None of the values below was calculated or measured; each is a machine-learned estimate of what the named method would yield. Some random noise has been added.

For reference, the ML-r2SCAN bulk-to-interface transfer energy (dopant energy at the best interface site minus that in the semiconductor) for As at a site normally held by Si at an interface site in the V3Si/SiGe(001) stack (remark: an idealized interface) is -1.3 eV.
Turning to interstitial Ni at the Sc (hcp)/SiGe(110) interface (remark: an idealized interface), the ML-r2SCAN minimum segregation energy (interface minus semiconductor interior, at the most favourable site) amounts to -1.80 eV.
The minimum segregation energy (interface minus semiconductor interior, at the most favourable site) for interstitial F at the junction of amorphous CaO and Si(001) (remark: an idealized interface; a learned potential made the glass), according to ML-r2SCAN, is -1.39 eV.
The ML-r2SCAN dopant segregation energy (positive if the dopant prefers the semiconductor interior to every interface site) for Sn at a site normally held by Si at the interface that SiGe(001) forms with HfSi (remark: an idealized interface) is 0.3 eV.
[ML-r2SCAN] The interface segregation energy (referenced to the dopant inside the semiconductor, negative if the best interface site attracts it) for one N atom in an interstitial position at an interface site in the LaGe/Si(110) stack (remark: an idealized interface) is about -2.33 eV.
We report the ML-r2SCAN segregation energy (negative when the best interface site is more stable than a site inside the semiconductor) for N at a site normally held by Ge at the plane of contact between Rh and Ge(110) (remark: an idealized interface) as -1.40 eV.
Our ML-r2SCAN estimate of the segregation energy per dopant atom for the Sn-on-Si substitution at the interface of amorphous Sc0.9Al0.1O1.5 on Si(001) (remark: an idealized interface; a learned potential made the glass) is about 0.1 eV.
Within ML-r2SCAN, the dopant segregation energy for the Mo3Ge/Ge(110) heterointerface hosting a single Al interstitial (remark: an idealized interface) comes to -3.26 eV.
Modelling a single Sc interstitial at the interface that SiGe(001) forms with amorphous Hf0.9Si0.1O1.45N0.36 (remark: an idealized interface; a learned potential made the glass) with ML-r2SCAN, one finds that the segregation energy (negative when the best interface site is more stable than a site inside the semiconductor) is about -5.2 eV.
For Sb occupying one Ge site at the boundary between Ge(001) and a film of Bi (remark: an idealized interface), ML-r2SCAN gives the interface segregation energy as about -0.6 eV.
For the interfacial segregation energy of the Pd interstitial at the LuSi/SiGe(001) interface (remark: an idealized interface), ML-r2SCAN yields about -1.1 eV.
For a substitutional Se atom at the interface between CoSi and Si(111) (remark: an idealized interface), we find the ML-r2SCAN interfacial dopant segregation energy to be about -1.8 eV.
Question: For substitutional P on the Si site at the interface between GdSi and Si(110) (remark: an idealized interface), what is the segregation energy (negative when the best interface site is more stable than a site inside the semiconductor) in ML-r2SCAN? Answer: -0.72 eV.
Note that the ML-r2SCAN interfacial segregation energy (energy at the preferred interface site, taking the semiconductor interior as zero) for S at a site normally held by Si at the interface of Y on Si(111) (remark: an idealized interface) is -5.60 eV.
Question: For LaSi2 on SiGe(001) with Mg on a host lattice site at the interface (remark: an idealized interface), what is the interfacial segregation energy in ML-r2SCAN? Answer: -1.7 eV.
The ML-r2SCAN prediction for the best-site segregation energy of the amorphous Al2Hf2O7/Si(001) interface with As substituting for Si (remark: an idealized interface; a learned potential made the glass) is -0.3 eV.
The ML-r2SCAN segregation energy (negative when the best interface site is more stable than a site inside the semiconductor) for a single Sc interstitial located at the Si(001)/LaC2 (relaxed from COD 4124622) boundary (remark: an idealized interface) is about -0.79 eV.
